Output of a DFT surrogate for materials that may not exist (not simulated directly):

Ag1 Ga1 Ni2 (Pmm2) | ML-DFT (PBEsol) | bulk resistivity at room temperature 7.2 uOhm cm
glassy Ag35Ga25Te32S8 | ML-r2SCAN+rVV10 (remark: a learned potential made the glass) | ρ 6.59 g/cm3
Mg3CdTe4 (P-43m), Li on Cd's site, in the growth that favours it most | ML-r2SCAN with HSE06 band edges (remark: further charges may be stable) | formation energy ΔEf with the Fermi level at the center of the bandgap 0.22 eV
Mo2 Se2 Zr1 (I4mm) | ML-r2SCAN+rVV10 | bulk modulus B 80 GPa
Tl3PbTaO5 (Cm) | ML-hybrid DFT (HSE06) | clamped-ion dielectric permittivity ε(∞) 6.27
N1 Sc1 Si1 (Imm2) | ML-DFT (r2SCAN) | formation energy -1.24 eV per atom
Pd(001) on top of rutile-type ZnF2(110) | ML-r2SCAN+rVV10 with HSE06 band edges | n-type Schottky barrier 1.85 eV
monolayer MoSi2N4 on TiSe2 | ML-r2SCAN+rVV10 | unrelaxed work of separation W_sep 0.29 J/m2
As4 Ba3 Cu4 Te5 Zn4 (P-4m2) | ML-DFT (r2SCAN) | formation energy -0.74 eV per atom
Br2 Cl4 Pt1 Rb2 (I4/mmm) | ML-r2SCAN+rVV10 | effective mass of electrons 0.56 m_e
CuBS2(110) deposited on Ge(111), coincidence cell 2 | ML-r2SCAN+rVV10 (remark: this method failed a lab check) | ideal work of separation (W_sep) 0.78 J/m2
junction between SrZrO3 and PbHfO3 on a (001) Sr0.5Pb0.5TiO3 substrate | an ML model of a dielectric-dependent hybrid + spin-orbit coupling (remark: this method failed a lab check) | conduction band offset of PbHfO3 with respect to SrZrO3 -1.44 eV
glassy W37Mo13B38N12 | ML-DFT (r2SCAN) (remark: a learned potential made the glass) | per-atom formation energy -0.04 eV per atom
C-type Er2Si2O7 | ML-DFT (r2SCAN) | hole effective mass 3.11 m_e
RhCuMn2 (P21), (001) surface | ML-r2SCAN+rVV10 | electron work function 4.45 eV
Mg4 Pd1 Ta1 (F-43m) | ML-DFT (r2SCAN) | rigidity modulus 53 GPa
Eu1 Mg9 O21 Sb1 Sr8 (C2221) | ML-DFT (r2SCAN) (remark: without LO-TO splitting) | ω_max(Γ) 694 cm-1
W(110) on top of B-type pentoxide-type Ta2O5(111) | ML-r2SCAN+rVV10 with HSE06 band edges | n-type Schottky barrier 0.89 eV
bilayer of Cu3S2O6Br2 | ML-r2SCAN+rVV10 (remark: this method failed a lab check) | work of adhesion (Wad) 0.246 J/m2
Ca1 Co1 Ge1 O4 (I-4) | ML-DFT (r2SCAN) | bulk modulus B 82 GPa
Au4 Cu3 Ni4 Si1 Zn1 (I4/mmm), neutral point defect V_Cu, Cu-rich | ML-DFT (r2SCAN) | formation enthalpy 0.70 eV
largely disordered Lu on a-ZrO2, interfacial oxygen 4.5 nm⁻² | ML-DFT (r2SCAN) (remark: a learned potential made the glass) | unrelaxed work of separation 5.44 J/m2
glassy 54.6ZrO2·36.1SiO2·9.3Nb2O5 | ML-r2SCAN+rVV10 (remark: a learned potential made the glass) | Young's modulus 95 GPa
Al1 Cu1 S1 Se1 (I212121), point defect N_S, in the growth limit that most favours this defect | ML-r2SCAN with HSE06 band edges (remark: further charges may be stable) | formation energy ΔEf with the Fermi level at the center of the bandgap 1.47 eV
O7 Pa2 Th1 (R-3m) | ML-DFT (r2SCAN) | hole effective mass 1.61 m_e
Ca6ZrO8 (Fm-3m), O vacancy, in the growth that favours it most | ML-r2SCAN with HSE06 band edges (remark: further charges may be stable) | formation energy ΔEf with the Fermi level at the center of the bandgap -0.24 eV
Al2 Ra1 Se4 (I422) | ML-hybrid DFT (HSE06) | predicted electronic band gap 3.94 eV
Cl17 N1 Tl3 W4 (R3) | ML-r2SCAN+U+rVV10 and HSE06 | clamped-ion dielectric permittivity ε(∞) 4.48
Ga26 P27 Y1 (F-43m) | ML-B3LYP | predicted electronic band gap 2.50 eV
La1 Mg11 Pt1 (C2/m) | ML-DFT (r2SCAN) | bulk modulus B 46.9 GPa
Al1 Ta2 Zn1 (P-3c1) | ML-DFT (r2SCAN) | bulk resistivity at room temperature 19.1 uOhm cm